Output of a DFT surrogate for materials that may not exist (not calculations):

Formula	Theory	Remark	Estimated gap without tail states [eV]
amorphous Sb10Se5S85	ML-r2SCAN+D3	a learned potential made the glass	1.95